Learned estimates of DFT results (not simulated directly).

ML-r2SCAN+rVV10 run on tetragonal francium gallium selenide (FrGaSe2) [P4/mbm] finished: predicted energy band gap = 2.3 eV
ML-DFT-r2SCAN run on tetragonal intermetallic ZrNiAl5 [P4/mmm] finished: predicted energy band gap = 0.0 eV
ML-DFT-r2SCAN run on trigonal intermetallic Hf3VCr8 [P3m1] finished: predicted energy band gap = 0.0 eV
ML-r2SCAN+rVV10 run on HfWMoO7 [P-1] finished: predicted energy band gap = 0.0 eV
ML-DFT-r2SCAN run on monoclinic Ac2PdGeO6 [P21/c] finished: predicted energy band gap = 1.4 eV
ML-r2SCAN+rVV10 run on triclinic SiAs4Se8 [P1] finished: predicted energy band gap = 1.2 eV
ML-DFT-r2SCAN run on MgTi8NiAgMo7S30 [Pm] finished: predicted energy band gap = 0.0 eV
ML-DFT-r2SCAN run on Ti2Ni2Bi7 [Amm2] finished: predicted energy band gap = 0.0 eV
ML-r2SCAN+rVV10 run on monoclinic cadmium titanium selenide (Cd14TiSe16) [C2/m] finished: predicted energy band gap = 0.3 eV
ML-r2SCAN+U run on Ca8PbCu7F32 [P1] finished: predicted energy band gap = 2.8 eV
ML-r2SCAN+rVV10 run on NpSc5BSe3 [Cmmm] finished: predicted energy band gap = 0.0 eV
ML-DFT-r2SCAN run on CaHf2Te5 [Cmcm] finished: predicted energy band gap = 0.3 eV
ML-DFT-r2SCAN run on monoclinic Nb2MgZn2Pd2As2 [P21/m] finished: predicted energy band gap = 0.0 eV
ML-DFT-r2SCAN run on tetragonal radium holmium aluminum oxide (RaHo2Al2O7) [I4/mmm] (remark: 4f levels left out) finished: predicted energy band gap = 4.4 eV
ML-DFT-r2SCAN run on Ag2Al7 [Amm2] finished: predicted energy band gap = 0.0 eV
ML-DFT-r2SCAN run on hexagonal scandium strontium oxide (Sc2Sr2O) [P63/mmc] finished: predicted energy band gap = 0.0 eV
ML-DFT-r2SCAN run on cubic intermetallic La3MgCo [Pm-3m] finished: predicted energy band gap = 0.0 eV
ML-DFT-r2SCAN run on hexagonal yttrium ruthenium gallium silicide (Y3RuGa3Si2) [P-62m] finished: predicted energy band gap = 0.0 eV
ML-DFT-r2SCAN run on orthorhombic intermetallic LaGa2In [Pnma] finished: predicted energy band gap = 0.0 eV
ML-r2SCAN+rVV10 run on trigonal potassium yttrium zirconium carbide (KY2Zr3C6) [P-3m1] finished: predicted energy band gap = 0.0 eV
ML-DFT-r2SCAN run on hexagonal In4Cu3As9Rh8 [P-6m2] finished: predicted energy band gap = 0.0 eV
ML-DFT-r2SCAN run on monoclinic Na3Bi2AtO6 [C2/m] finished: predicted energy band gap = 0.9 eV
ML-r2SCAN+U run on monoclinic actinium indium lanthanum oxide (Ac2InLaO6) [P21/c] finished: predicted energy band gap = 4.3 eV
ML-DFT-r2SCAN run on trigonal BaAl6Tl2Cu2Os4 [P-3m1] finished: predicted energy band gap = 0.0 eV